Machine-learning estimates, not calculations

Q: What does ML-r2SCAN give for Hf migration by the interstitial mechanism in AlN (space group P63mc) (wurtzite, charge +2)?
A: The activation energy for migration is 1.95 eV.

Q: What does ML-predicted r2SCAN give for the 0 state of the interstitial Sn atom in Ga2O3 (space group C2/m) (β-phase)?
A: The diffusion barrier is 0.53 eV.

Task: estimate the ML-HSE06 result for Ba occupying one Al site paired with the Si-on-O substitution at nearest-neighbour distance in corundum (Al2O3) (remark: shallow levels aren't counted).
Answer: +3/+1 level, VBM-referenced 3.04 eV

Task: estimate the ML-predicted HSE06 result for a single Sb atom replacing Zr with substitutional In on the Hf site as its nearest neighbour in HfZrO4 (space group Pc) (an ordered alloy) (remark: shallow levels aren't counted).
Answer: transition level above valence band (0/-2) 4.06 eV

Task: estimate the surrogate HSE06 result for the Mg-on-Zr substitution and the I_O substitutional defect on neighbouring sites in m-ZrO2 (remark: shallow levels aren't counted).
Answer: transition level above valence band (-1/-2) 5.18 eV

Task: estimate the ML-HSE06 result for one Hf atom in place of a host Ga atom and W occupying one Ga site side by side in wurtzite GaN (remark: shallow levels aren't counted).
Answer: depth of the +4/+3 level below the CBM 2.49 eV

Q: What does surrogate HSE06 give for interstitial H next to interstitial Li in alpha-quartz SiO2 (remark: shallow levels aren't counted)?
A: The +2/0 level relative to the VBM is 3.59 eV.

Q: What does ML-estimated HSE06 give for the P_Ga-Mn_i complex in zinc-blende GaP (space group F-43m)?
A: The binding energy (positive if they attract) (P_Ga(0) + Mn_i(0) → P_Ga–Mn_i(0)) is 1.3 eV.

Task: estimate the ML-estimated r2SCAN result for Mg_Si with a neighbouring V_Si carrying total charge +2 in SiC (3C).
Answer: energy barrier for diffusion (excluding formation) 5.31 eV

Q: What does surrogate HSE06 give for Sb occupying one Mo site paired with interstitial H at nearest-neighbour distance in bulk 2H-MoS2?
A: The binding energy, neutral complex from neutral partners is 1.66 eV.

Q: What does surrogate HSE06 give for a Cl atom at an interstitial site beside a vacancy on the N site in orthorhombic Si2N2O?
A: The binding energy in the neutral charge state is 3.96 eV.

Task: estimate the estimated r2SCAN result for Mn substituting Ti and migrating via a Ti vacancy in the -1 charge state in TiO2 (rutile).
Answer: migration barrier 1.96 eV